These calculated values have been blurred a little, so none is exact.

Property: pairing energy (energy cost of separating the pair) for neutral pair from neutral constituents; system: Ga on Zr's site next to Ga on Zr's site in monoclinic ZrO2 (P21/c); approximate HSE06 value: about 1.64 eV.
With the approximate r²SCAN+rVV10 with HSE06 band edges functional, the valence band offset of RbNdS<sub>2</sub> with respect to MoS<sub>2</sub> for RbNdS<sub>2</sub>(0001) on top of rhombohedral MoS<sub>2</sub>(0001) (remark: 4f levels left out) works out to 1.0 eV.
Applied to a defect pair of a chlorine-for-oxygen substitution and a chlorine-for-oxygen substitution (Cl<sub>O</sub>–Cl<sub>O</sub>) in corundum (alumina), approximate HSE06 gives the trap depth E<sub>c</sub> − E<sub>t</sub> (2+/0) as about 0.89 eV.
With exchange and correlation described by approximate r²SCAN+rVV10 with HSE06 band edges, the valence band offset of NiPS<sub>3</sub> with respect to Ta<sub>2</sub>O<sub>5</sub> for NiPS<sub>3</sub>(001) on top of Ta<sub>2</sub>O<sub>5</sub>(100) is about 2.11 eV.
In the case of a defect pair of silicon on the nitrogen site and a nitrogen vacancy defect (Si<sub>N</sub>–Vac<sub>N</sub>) in β-silicon nitride (P6<sub>3</sub>/m, #176), the metastable trap level E<sub>t</sub> − E<sub>v</sub> (0/-) from approximate PBE0 is about 4.62 eV.
Here the interface segregation energy with respect to a bulk-like site in GaN for Be in place of Ga or In at the interface of In0.25Ga0.75N on GaN(0001) (0.95×10¹⁴ per cm²) is given by approximate r²SCAN as -0.21 eV.
